Estimated by a model fitted to DFT

4H-SiC (P63mc), Ga on C's site next to interstitial F | ML-predicted HSE06 (remark: shallow levels aren't counted) | (+/0) donor level below the conduction band 2.1 eV
beta-Ga₂O₃ (C2/m), pair made of substitutional manganese on the gallium site and substitutional titanium on the gallium site | ML-estimated HSE06 (remark: shallow levels aren't counted) | (3+/2+) triple donor level below the conduction band 3.99 eV
wurtzite AlN, pair made of substitutional sodium on the aluminum site and substitutional sulfur on the nitrogen site | estimated HSE06 (remark: shallow levels aren't counted) | (+/0) donor level below the conduction band 4.71 eV
β-Si3N4 (P63/m), Mn on Si's site next to Ti on Si's site | estimated HSE06 (remark: shallow levels aren't counted) | (0/-) acceptor level below the conduction band 3.79 eV
monoclinic HfO2 (P21/c), vacancy of O next to interstitial Fe | ML-predicted HSE06 (remark: shallow levels aren't counted) | (5+/4+) transition level below the conduction band 4.53 eV
monoclinic ZrO₂, pair made of substitutional indium on the zirconium site and substitutional sulfur on the oxygen site | surrogate HSE06 (remark: shallow levels aren't counted) | (3+/+) transition level below the conduction band 3.51 eV